Approximate values from a learned model.

[ML-DFT-r2SCAN] Rb4BaU3O12 (space group Im-3m): bulk modulus = 96 GPa
[ML-PBEsol with spin–orbit coupling] VSbS (space group Pbam): resistivity at 300 K = 93 μΩ cm
[ML-r2SCAN+rVV10] HgBe3Te4(110) surface (space group P-43m): ionization potential = 5.43 eV
[ML-r2SCAN+rVV10] amorphous Hf61Si28Sr11 oxide (remark: a learned potential made the glass): Young's modulus = 106 GPa
[ML-r2SCAN+U] NdCuO3(12-32) surface (space group R-3c): surface energy = 1.48 J/m²
[ML-DFT-r2SCAN] Mg2HgZn2Se5 (space group Cm), (110) surface: surface energy = 0.39 J/m²
[ML-r2SCAN+rVV10] cubic Na(100)/orthorhombic SrSnO3(010) interface (remark: this method failed a lab check): work of separation = 1.90 J/m²
[ML-DFT-r2SCAN] YAgGe (space group P63/mmc): bulk modulus = 86 GPa
[ML-DFT-r2SCAN] MgZrZn11 (space group C2/m): mean linear thermal expansion at 300 K = 18.2 ppm/K
[ML-r2SCAN+rVV10] amorphous Al50Ni36Zr14 oxide (remark: a learned potential made the glass): formation energy = -2.87 eV/atom
[ML-DFT-r2SCAN] a-SiO2/a-HfO2 interface with Ce–W oxide interlayer (cation ratio 50:50, total cation dose 10.9×10¹⁴ cm⁻²) (remark: a learned potential made the glass; this method failed a lab check; the HfO2 is largely crystalline): threshold shift = -0.474 V
[ML-r2SCAN+rVV10] amorphous Ga45Sn30Zn25 oxide (remark: a learned potential made the glass): Young's modulus = 117 GPa
[ML-r2SCAN+rVV10] hexagonal AuSn(0001)/Ag2SiSe3(010) [Cc] interface (remark: this method failed a lab check): work of separation = 0.97 J/m²
[ML-r2SCAN+rVV10 with HSE06 band edges] cubic CdTe(110)/monoclinic As2Se3(010) junction: valence offset (film less substrate) = 0.31 eV
[ML-r2SCAN+rVV10] (Al0.73B0.27)2O3 glass (remark: a learned potential made the glass): Young's modulus = 131 GPa
[ML-r2SCAN with HSE06 band edges] BaAu2O4 (space group I41/a), F on O's site (remark: further charges may be stable): transition level above valence band (+1/0) = 1.80 eV
[ML-DFT-r2SCAN] MoCo6In5 (space group P2/m), (30-2) surface: adsorption energy of N by r2SCAN = -0.90 eV
[ML-DFT-r2SCAN] Ca2Co3Ga9(110) surface (space group Cmcm): work function = 3.94 eV
[ML-r2SCAN with HSE06's shift] germanium-arsenic-tellurium-selenium glass (16 at.% Ge, 38 at.% As, 20 at.% Te and 26 at.% Se) (remark: a learned potential made the glass; this method failed a lab check): predicted Tauc gap = 0.98 eV
[ML-r2SCAN+D4] MnBi6O11 (space group P21), temperature: 300: mean lattice thermal conductivity with one isotope of each element at 300 K by the Boltzmann equation in r2SCAN = 0.99 W/(m K)
[ML-r2SCAN with HSE06 band edges] β-Ga2O3(010) covered by Ti2Ga3 (remark: this method failed a lab check): electron barrier = 0.16 eV
[ML-DFT-r2SCAN] amorphous SiO2/HfO2 with an oxide layer of 50% La and 50% Tc (remark: a learned potential made the glass; this method failed a lab check; the HfO2 is largely crystalline): threshold shift = -0.470 V
[ML-RPBE] ScTiNi10B10(011) surface (space group Pmmm): adsorption energy of H by RPBE = -0.49 eV
[ML-DFT-r2SCAN] glassy tantalum-titanium-boron (49 at.% Ta, 30 at.% Ti and 21 at.% B) (remark: a learned potential made the glass; the modulus is about 15% above a fully relaxed glass's): Young's modulus = 156 GPa